ML estimates for materials that may not exist (not calculations):

[ML-r2SCAN meta-GGA] Pt₅GaGe in P4/mmm: shear modulus of elasticity = 75 GPa
[ML-r2SCAN meta-GGA] GeSc₂Fe₉ in R3̄m: K_0 = 132 GPa